Learned estimates of DFT results for materials that may not exist (not calculations).

When MgBeGe2As4 [I-4, #82] is calculated with ML-r2SCAN, the DOS-weighted average phonon frequency ωav is 222 1/cm.
When Cs2Cd(SO3)2 [R-3m, #166] is calculated with ML-r2SCAN, the DOS-weighted average phonon frequency ωav is 344 1/cm.
We ran ML-r2SCAN on Th4N5 [R-3m, #166] and found that its DOS-weighted average phonon frequency ωav is 252 1/cm.
We ran ML-r2SCAN on In2Pd2O7 pyrochlore and found that its DOS-weighted average phonon frequency ωav is 385 1/cm.
We ran ML-r2SCAN on Th2HfNi4Sb4 [I-42m] and found that its DOS-weighted average phonon frequency ωav is 142 1/cm.
We ran ML-r2SCAN on La3Y3Zn2O2 [Pm-3m] and found that its DOS-weighted average phonon frequency ωav is 153 1/cm.
When Rb7Al2BiO9 [C2/m, #12] is calculated with ML-r2SCAN, the DOS-weighted average phonon frequency ωav is 264 1/cm.
When Ra3Ru2O9 [R-3c, #167] is calculated with ML-r2SCAN, the DOS-weighted average phonon frequency ωav is 288 1/cm.
We ran ML-r2SCAN on V2Co3Rh3 [Pmmm, #47] and found that its DOS-weighted average phonon frequency ωav is 190 1/cm.
We ran ML-r2SCAN on BeCdTcGe2As5 [Immm, #71] and found that its DOS-weighted average phonon frequency ωav is 191 1/cm.
When Sr4IrPo3O12 [P-1, #2] is calculated with ML-r2SCAN, the DOS-weighted average phonon frequency ωav is 266 1/cm.
We ran ML-r2SCAN+U on MgCeNiO4 [Cmcm, #63] and found that its DOS-weighted average phonon frequency ωav is 324 1/cm.
When Cu2Mo3O8 [P6_3mc, #186] is calculated with ML-r2SCAN+U, the DOS-weighted average phonon frequency ωav is 375 1/cm.
When Tl2CoO2 [Ibam] is calculated with ML-r2SCAN+rVV10, the DOS-weighted average phonon frequency ωav is 201 1/cm.
We ran ML-r2SCAN on ZnBeSi2As4 [I-4] and found that its DOS-weighted average phonon frequency ωav is 257 1/cm.
When HfNbO3N [P-1, #2] is calculated with ML-r2SCAN, the DOS-weighted average phonon frequency ωav is 383 1/cm.
We ran ML-r2SCAN+rVV10 on C3H6S4 [P21/c] and found that its DOS-weighted average phonon frequency ωav is 949 1/cm.
When TlSmP4O12 [C2/c, #15] is calculated with ML-r2SCAN, the DOS-weighted average phonon frequency ωav is 497 1/cm.
We ran ML-r2SCAN on TiV2CrPb2O14 [P2_1/c, #14] and found that its DOS-weighted average phonon frequency ωav is 382 1/cm.
We ran ML-r2SCAN on NdGaO3 [Pnma] and found that its DOS-weighted average phonon frequency ωav is 330 1/cm.
We ran ML-r2SCAN on LiPbPO4 [P61] and found that its DOS-weighted average phonon frequency ωav is 433 1/cm.
When Cs3Rb3H2S4 [P-1, #2] is calculated with ML-r2SCAN+rVV10, the DOS-weighted average phonon frequency ωav is 216 1/cm.
We ran ML-r2SCAN on Li2CaBr4 [Cmmm, #65] and found that its DOS-weighted average phonon frequency ωav is 134 1/cm.
When Li4SnO4 [Cmcm] is calculated with ML-r2SCAN, the DOS-weighted average phonon frequency ωav is 403 1/cm.
When RbSe [I4/mcm, #140] is calculated with ML-r2SCAN+rVV10, the DOS-weighted average phonon frequency ωav is 91 1/cm.
We ran ML-r2SCAN+rVV10 on CdSiSbP [Cc, #9] and found that its DOS-weighted average phonon frequency ωav is 208 1/cm.
When Ho3Ta3Si9Ni8Ge2 [P6_3/mmc, #194] is calculated with ML-r2SCAN, the DOS-weighted average phonon frequency ωav is 225 1/cm.
We ran ML-r2SCAN on Mn2VGa [Fm-3m, #225] and found that its DOS-weighted average phonon frequency ωav is 184 1/cm.
When Sr3Sb6Si4O26 [P-62m] is calculated with ML-r2SCAN, the DOS-weighted average phonon frequency ωav is 434 1/cm.
When half-Heusler LiInSi is calculated with ML-r2SCAN, the DOS-weighted average phonon frequency ωav is 220 1/cm.
When Ba3Fe2O6 [I4/mmm] is calculated with ML-r2SCAN+U, the DOS-weighted average phonon frequency ωav is 263 1/cm.
We ran ML-r2SCAN on C12H10F3N3O [P-1, #2] and found that its DOS-weighted average phonon frequency ωav is 1066 1/cm.